Approximate values from a learned model for materials that may not exist

formula  symmetry  theory  shear modulus [GPa]
Rb₃Pd₈Hg  P3m1, #156  ML-r2SCAN meta-GGA  26